Values estimated by a neural network for materials that may not exist (not first-principles results).

Compound; Space group; Theory; Remark; Estimated band gap [eV]
TiFe2Nb9; P4/mmm, no. 123; ML-hybrid DFT (HSE06); -; 0.00
N12H6O3; C2/c, no. 15; ML-hybrid DFT (HSE06); -; 5.31
Ti4AuGaN2; P-6m2, no. 187; ML-hybrid DFT (HSE06); -; 0.00
Rb4Cd2WO2F10; Pm, no. 6; ML-hybrid DFT (HSE06); -; 4.77
Zr7Sc3N5; Ccce, no. 68; ML-hybrid DFT (HSE06); -; 0.00
NiPO3; P-1, no. 2; ML-GW (G₀W₀@r2SCAN); -; 4.58
BiAl2PrO6; C2/m, no. 12; ML-hybrid DFT (HSE06); 4f levels left out; 4.09
BaCuO2; P4/mmm; ML-GW (G₀W₀@HSE06); -; 1.78
CaLa2GeO6; P21/c; ML-hybrid DFT (HSE06); -; 6.14
Dy2SnSi2; Cmmm, no. 65; ML-hybrid DFT (HSE06); 4f levels left out; 0.00
CsAlSi4Te10; I-4, no. 82; an ML model of an optimally tuned hybrid with spin-orbit coupling; -; 2.94
CdAl2HfP4; I-4; ML-hybrid DFT (HSE06); -; 1.94